# A fitted model's guesses (not first-principles results)

Q: What does ML-r2SCAN meta-GGA give for Y6Cu5 in C2/m?
A: The interband ε2 (0.5 eV) is 82.

Q: What does ML-r2SCAN meta-GGA give for orthorhombic NaEr4Ge4 in #62?
A: The interband ε2 (0.5 eV) is 29.